{"formula": "Re(0001) contact to 1L-SnSe", "xc": "ML-r²SCAN+rVV10 with HSE06 band edges", "remark": "this method failed a lab check", "Φ_Bn [eV]": 0.73}
{"formula": "Ti(0001) contact to 1L-BiOI", "xc": "ML-r²SCAN+rVV10 with HSE06 band edges", "remark": "this method failed a lab check", "Φ_Bn [eV]": -0.64}
{"formula": "monolayer ZrS2 on Pt3Sn(111)", "xc": "ML-r²SCAN+rVV10 with HSE06 band edges", "remark": "this method failed a lab check", "Φ_Bn [eV]": 0.47}
{"formula": "monolayer α-In2Se3 (octahedral In down) on Ru(0001)", "xc": "ML-r²SCAN+rVV10 with HSE06 band edges", "remark": "this method failed a lab check", "Φ_Bn [eV]": -0.34}
{"formula": "Al(111) contact to 1L-TiS3", "xc": "ML-r²SCAN+rVV10 with HSE06 band edges", "remark": "this method failed a lab check", "Φ_Bn [eV]": 0.16}
{"formula": "NiSi2(111) contact to 1L-antimonene", "xc": "ML-r²SCAN+rVV10 with HSE06 band edges", "remark": "this method failed a lab check", "Φ_Bn [eV]": 0.89}
{"formula": "W(110) contact to 1L-PtTe2", "xc": "ML-r²SCAN+rVV10 with HSE06 band edges", "remark": "this method failed a lab check", "Φ_Bn [eV]": 1.06}
{"formula": "IrO2(110) contact to 1L-SnO", "xc": "ML-r²SCAN+rVV10 with HSE06 band edges", "remark": "this method failed a lab check", "Φ_Bn [eV]": 2.24}
{"formula": "ZrC(100) contact to 1L-WSSe (Se side down)", "xc": "ML-r²SCAN+rVV10 with HSE06 band edges", "remark": "this method failed a lab check", "Φ_Bn [eV]": 0.66}
{"formula": "Ru(10-11) contact to 1L-ZrSe3", "xc": "ML-r²SCAN+rVV10 with HSE06 band edges", "remark": "this method failed a lab check", "Φ_Bn [eV]": 0.14}
{"formula": "monolayer MoTe2 on VS2", "xc": "ML-r²SCAN+rVV10 with HSE06 band edges", "remark": "this method failed a lab check", "Φ_Bn [eV]": 1.30}
{"formula": "NiTe2 contact to 1L-TiS3", "xc": "ML-r²SCAN+rVV10 with HSE06 band edges", "remark": "this method failed a lab check", "Φ_Bn [eV]": 0.31}
{"formula": "monolayer SnS on NbN(100)", "xc": "ML-r²SCAN+rVV10 with HSE06 band edges", "remark": "this method failed a lab check", "Φ_Bn [eV]": 0.53}
{"formula": "monolayer BiOI on NbS2", "xc": "ML-r²SCAN+rVV10 with HSE06 band edges", "remark": "this method failed a lab check", "Φ_Bn [eV]": 1.31}
{"formula": "VN(100) contact to 1L-SnS2", "xc": "ML-r²SCAN+rVV10 with HSE06 band edges", "remark": "this method failed a lab check", "Φ_Bn [eV]": 0.14}
{"formula": "Mo(100) contact to 1L-antimonene", "xc": "ML-r²SCAN+rVV10 with HSE06 band edges", "remark": "this method failed a lab check", "Φ_Bn [eV]": 1.09}